Machine-learning estimates, not calculations

α-Al2O3, Ti on Al's site next to interstitial C; estimated HSE06 (remark: shallow levels aren't counted); position of the +5/+3 level above the VBM: 1.55 eV
HfSiO4 (I41/amd), interstitially diffusing Nb in the +2 charge state, zircon-type; ML-estimated r2SCAN; activation energy for migration: 0.51 eV
wurtzite ZnO, Be_Zn-N_O complex; estimated HSE06; binding energy (attraction positive) for Be_Zn(0) + N_O(+3) → Be_Zn–N_O(+3): 1.08 eV
beta-Ga2O3 (C2/m), single Ta atom replacing Ga with Cr at an interstitial site as its nearest neighbour; ML-predicted HSE06; binding energy (positive if they attract) (between neutral defects): 0.55 eV
α-quartz SiO2, P on Si's site next to interstitial C; estimated HSE06; binding energy (positive if they attract) (Fermi level at mid-gap): 0.7 eV
wurtzite AlN, Ca_Al substitution beside a C_Al substitution; ML-estimated HSE06 (remark: shallow levels aren't counted); transition level for +2/+1 relative to the VBM: 0.24 eV
BN, K_i in charge state +1, zinc-blende; ML-predicted HSE06; diffusion barrier: 1.84 eV
zinc-blende GaAs, Cl on As's site next to Mn on Ga's site; ML-predicted HSE06; binding energy (positive if they attract) (Cl_As(0) + Mn_Ga(-1) → Cl_As–Mn_Ga(-1)): 0.73 eV